# Machine-learning estimates for possibly hypothetical materials (not first-principles results)

| crystal | symmetry | system | theory | remark | result |
|---|---|---|---|---|---|
| Rb6TlPb5Br18 | P-1 | (101) surface | ML-r²SCAN+rVV10 | - | surface energy per unit area 0.24 J/m2 |
| CaZrAsO5 | P-1 | - | ML-hybrid DFT (HSE06) | - | predicted band gap E_g 4.49 eV |
| amorphous Fe63Zr18Nb8Cr11 | - | - | ML-DFT (r2SCAN) | a learned potential made the glass | per-atom formation energy 0.16 eV/atom |
| CoGaAl2O6 | #7 | neutral Co-site vacancy, under cobalt-rich conditions | ML-DFT (r2SCAN) | - | defect formation enthalpy ΔH_f 6.37 eV |
| Dy2Pd4Ga3 | #64 | neutral Ga-site vacancy, under gallium-rich conditions | ML-DFT (r2SCAN) | - | defect formation enthalpy ΔH_f 1.62 eV |
| Cu3Au(111) on top of Ti-ended Ti5Si3(0001) | - | - | ML-r²SCAN+rVV10 | this method failed a lab check | ideal work of separation 3.11 J/m2 |
| BeSnP2 | #122 | Fe on the Sn site | an ML model of the study of a defect (r²SCAN, against HSE06's band edges) | further charges may be stable | defect formation enthalpy at mid-gap E_F under the growth conditions most favourable to the defect 1.78 eV |
| Sr6Fe4H9RuRhO9 | C2 | - | ML-DFT (r2SCAN) | - | formation energy per atom -1.49 eV/atom |
| Ga0.6875Al0.3125N/Ga0.6875In0.3125N, (0001) orientation, at the in-plane lattice constant of In0.3125Al0.6875N | - | - | ML-HSE06 with spin–orbit coupling | this method failed a lab check | conduction band offset ΔE_c (positive if lower in Al0.3125Ga0.6875N) -1.04 eV |
| SrBiO3(10-1) with an Yb3Si5(10-10) overlayer | - | - | ML-r²SCAN+rVV10 with HSE06 band edges | this method failed a lab check | Schottky barrier to the conduction band -0.09 eV |
| Na2Se(111) with a Cd(0001) overlayer | - | - | ML-r²SCAN+rVV10 | this method failed a lab check | ideal work of separation 0.41 J/m2 |
| InTiWN2 | #129 | neutral W-site vacancy, under tungsten-rich conditions | ML-DFT (r2SCAN) | - | defect formation enthalpy ΔH_f 1.68 eV |
| Tm4Si2O7S3 | I41/amd | - | ML-hybrid DFT (HSE06) | - | ε_inf 4.43 |
| SnV2Br6 | #162 | - | ML-r²SCAN+rVV10, quasi-harmonic to first order | - | average linear CTE at 300 K (r2SCAN) 19.6 ×10⁻⁶ K⁻¹ |
| bismuth (Bi) | #166 | palladium dissolved at low concentration | ML-r²SCAN+rVV10 | - | enthalpy of solution from the pure element 0.66 eV |
| C2H5Cl | #14 | - | ML-hybrid DFT (HSE06) | - | ε_inf 2.42 |